These calculated values have been blurred a little, so none is exact.

The approximate DFT (r2SCAN) data give the migration barrier (in all three dimensions) for tin interstitial migration in diamond-cubic silicon (neutral charge state) (remark: In r2SCAN a form with the displaced host atom further from the guest, or the host further rearranged, lies up to 0.1 eV below the lowest compact form) as 0.65 eV.
If you need the migration barrier (in all three dimensions) for germanium interstitial migration in wurtzite beryllium oxide (4+ charge state) (remark: In r2SCAN another form that isn't compact lies up to 0.2 eV below the one that the barrier counts from), approximate hybrid DFT (HSE06) gives 2.88 eV.
The approximate hybrid DFT (HSE06) prediction for the migration barrier (in all three dimensions) of nickel interstitial migration in zinc-blende boron nitride (2+ charge state, unpaired electrons: 2) is 1.3 eV.
The migration barrier (within the (1 0 0) plane) obtained with approximate DFT (r2SCAN) for S migration by the vacancy mechanism in ZrO2 (P21/c, monoclinic, on O's site, paired with a vacancy of O, charge +2) is about 2.63 eV.
Here the migration barrier (in all three dimensions) for hydrogen interstitial migration in bixbyite scandium oxide (1- charge state) is given by approximate DFT (r2SCAN) as 1.57 eV.
Note on sulfur interstitial migration in orthorhombic yttrium fluoride (2+ charge state): migration barrier (along [0 1 0]) with approximate hybrid DFT (HSE06) is about 0.8 eV.
[approximate hybrid DFT (HSE06)] The migration barrier (in all three dimensions) for Ta migration by the interstitial mechanism in Y3Al5O12 (Ia-3d, garnet, charge +5) (remark: In r2SCAN a form with the displaced host atom further from the guest, or the host further rearranged, lies up to 0.5 eV below the lowest compact form) is 1.80 eV.
The migration barrier (within the (0 0 1) plane) that approximate hybrid DFT (HSE06) assigns to vacancy-mediated calcium diffusion on the aluminum sublattice in wurtzite aluminum nitride (4- charge state) (remark: The guest and the vacancy have formal charges of one sign, so they may repel, and be kept together only by the definition) is about 2.5 eV.
Checked the approximate DFT (r2SCAN) migration barrier (along [0 1 0]) for tantalum interstitial migration in orthorhombic yttrium fluoride (2+ charge state, unpaired electrons: 1) and got 1.6 eV.
Based on approximate DFT (r2SCAN), the migration barrier (within the (0 0 1) plane) for boron interstitial migration in hcp titanium is estimated at 1.63 eV.
